# Properties predicted by machine learning for materials that may not exist

IrO<sub>2</sub>(100)/ZnF<sub>2</sub>(100) Schottky contact, coincidence cell 4 by ML-r2SCAN+rVV10 with HSE06 band edges (remark: this method failed a lab check) → electron barrier 2.12 eV
Na3Y2NpSe6 (C2/m) by ML-GW (G₀W₀@r2SCAN) → predicted band gap 2.02 eV
Li<sub>3</sub>Si<sub>5</sub>As<sub>2</sub>Pd<sub>10</sub> (P4/mmm) by ML-r²SCAN → predicted band gap 0.00 eV
Ac<sub>2</sub>GeI<sub>2</sub> (R-3m) by ML-r2SCAN+rVV10 → hole mass 1.58 m_e
AgInW2O8 (P2/c), Nb on W's site, in the growth that favours it most by ML-r2SCAN with HSE06 band edges (remark: further charges may be stable) → formation energy with Fermi level in mid gap 0.71 eV
(W,Dy)O<sub>x</sub>-inserted amorphous SiO<sub>2</sub>/HfO<sub>2</sub> (inserted cations: 50% W, 50% Dy) by ML-r²SCAN (remark: a learned potential made the glass; this method failed a lab check; the HfO2 is largely crystalline) → threshold shift -0.205 V
TlCsTeSe<sub>4</sub> (Cm) by ML-r2SCAN+rVV10 → electron effective mass 0.35 m_e
Ti<sub>x</sub>Zr<sub>1−x</sub>O<sub>2</sub> (x = 0.7) on 1L MoTe<sub>2</sub> by ML-r2SCAN with hybrid band edges (remark: a learned potential made the glass; this method failed a lab check) → electron barrier 0.15 eV